compound & symmetry & functional & smallest principal plasma frequency [eV] \\
\hline
Ba$_{2}$Rh$_{4}$Ge$_{3}$Au & P$\bar{4}$m2 & ML-r²SCAN & 2.18 \\
Ca$_{2}$PtAg$_{2}$ & C2/m & ML-r²SCAN & 3.53 \\
YPd3Si & P4mm & ML-r²SCAN & 4.58 \\
Zr$_{3}$GaBi & P2$_{1}$/m & ML-r²SCAN & 1.85 \\
CuSi & Pmmn & ML-r²SCAN & 4.30 \\
Y$_{2}$Ti$_{4}$Ga$_{3}$C$_{3}$ & C2/c & ML-r²SCAN & 1.45 \\
Y$_{6}$AgIn$_{2}$ & P4$_{2}$/mnm & ML-r²SCAN & 1.51 \\
Ni$_{4}$SbGe$_{3}$ & Cm & ML-r²SCAN & 4.30 \\
V$_{3}$Nb$_{2}$Cr$_{4}$ & P$\bar{3}$m1 & ML-r²SCAN & 4.16 \\
SrCa$_{4}$La$_{2}$ & Ima2 & ML-r²SCAN & 0.92 \\
Mg6MnFe5 & Cmmm & ML-r²SCAN & 2.83 \\
Pt$_{5}$Zn$_{3}$ & Pbam & ML-r²SCAN & 3.32 \\